{"formula": "AlBeLi2O4", "sg": "I-4", "xc": "ML-HSE06", "predicted electronic band gap [eV]": 0.81}
{"formula": "HfY2CaSe6", "sg": "R-3m", "xc": "ML-DD-r²SCANH with spin-orbit coupling", "predicted electronic band gap [eV]": 2.23}